Estimates for ideal, clean interfaces

cubic Ag(100)/tetragonal FePt(001) junction by ML-r2SCAN+rVV10 => work of separation 2.7 J/m²
Pm-3m YZn(100) on P42/mnm TaO2(100) by ML-r2SCAN+rVV10 => work of separation 2.2 J/m²
cubic Cu<sub>3</sub>VS<sub>4</sub>(100)/tetragonal SrWO<sub>4</sub>(001) junction by ML-r2SCAN+rVV10 => work of separation 0.8 J/m²
CuZn(110) bonded to MoN(10−11) (δ-MoN type) by ML-r2SCAN+rVV10 (remark: this method has passed no lab check, and failed one on pairs that react) => work of separation 2.9 J/m²